{"formula": "Ti4Ta2Re5", "sg": "C2/m", "case": "neutral Ta-site vacancy, Ta-rich limit", "xc": "ML-r2SCAN meta-GGA", "E_form [eV]": 4.37}
{"formula": "ScGaO3", "sg": "Pna21", "case": "O self-interstitial", "xc": "ML-HSE06 hybrid DFT", "remark": "further charges may be stable", "(+1/0) level relative to the valence band maximum [eV]": 1.15}
{"formula": "Ag2Au5Si", "sg": "Pbam", "xc": "ML-r2SCAN meta-GGA", "E_form [eV/atom]": 0.00}
{"formula": "C6H12CaO12S2", "sg": "P-1", "xc": "ML-r2SCAN+rVV10", "electron effective mass [m0]": 7.5}
{"formula": "melt-quenched amorphous SiO2-ZnO-Al2O3 (molar ratio 73.9:17.4:8.7)", "xc": "ML-r2SCAN+rVV10", "remark": "a learned potential made the glass", "mass density (ρ) [g/cm^3]": 2.65}
{"formula": "Rb2Pb(SeO3)2", "sg": "R-3m", "xc": "ML-r2SCAN meta-GGA", "total (electronic + ionic) dielectric constant": 14.6}
{"formula": "Sc2Al23Co2CuPd4", "sg": "Pmmm", "xc": "ML-r2SCAN meta-GGA", "E_form [eV/atom]": -0.47}
{"formula": "Li4PbNiO6", "sg": "C2", "xc": "ML-r2SCAN+U", "E_form [eV/atom]": -1.60}